Properties predicted by machine learning for materials that may not exist:

We ran ML-r²SCAN+rVV10 with HSE06 band edges on monolayer Bi2Se3 on Pb(100) (remark: this method failed a lab check) and found that its electron injection barrier is -0.8 eV. When the WSi2(110)/1L-ZrS3 contact is calculated with ML-r²SCAN+rVV10 with HSE06 band edges (remark: this method failed a lab check), the electron injection barrier is 0.1 eV. When monolayer GaSe on PtTe2 is calculated with ML-r²SCAN+rVV10 with HSE06 band edges (remark: this method failed a lab check), the electron injection barrier is 1.0 eV. When the Cd(10-10)/1L-PtSe2 contact is calculated with ML-r²SCAN+rVV10 with HSE06 band edges (remark: this method failed a lab check), the electron injection barrier is 0.7 eV. We ran ML-r²SCAN+rVV10 with HSE06 band edges on the HfTe2/1L-HfS2 contact (remark: this method failed a lab check) and found that its electron injection barrier is 0.3 eV. We ran ML-r²SCAN+rVV10 with HSE06 band edges on the Ni(100)/1L-ZrSe2 contact (remark: this method failed a lab check) and found that its electron injection barrier is 0.3 eV. When monolayer MoS2 on WSi2(110) is calculated with ML-r²SCAN+rVV10 with HSE06 band edges (remark: this method failed a lab check), the electron injection barrier is 0.5 eV. When the NiSi2(111)/1L-PdSe2 contact is calculated with ML-r²SCAN+rVV10 with HSE06 band edges (remark: this method failed a lab check), the electron injection barrier is 1.0 eV.